- Cu(001) on BaWO4(101) (scheelite structure): ML-r2SCAN+rVV10 (remark: this method failed a lab check) W_sep 0.5 J m-2
- orthorhombic VSi in No. 63, (001) surface plane: ML-r²SCAN E_surf 1.9 J m-2